Machine-learning estimates, not calculations

At the ML-estimated HSE06 level, Ca on Ga's site next to La on Ga's site in cubic GaP shows an energy gain upon Ca_Ga(-1) + La_Ga(0) → Ca_Ga–La_Ga(-1) of -0.05 eV.
At the surrogate HSE06 level, S on O's site next to Te on O's site in sapphire (Al2O3) shows a binding energy (positive if they attract) (between neutral defects) of 0.52 eV.
According to estimated HSE06, C at a site normally held by O as a nearest neighbour of the Cu interstitial in quartz-type GeO2 has a binding energy in the neutral charge state of 2.93 eV.
At the ML-estimated HSE06 level, the Ta_W-Y_W complex in 2H-WS2 (P63/mmc) shows a binding energy when E_F lies at the valence band's top of 0.34 eV.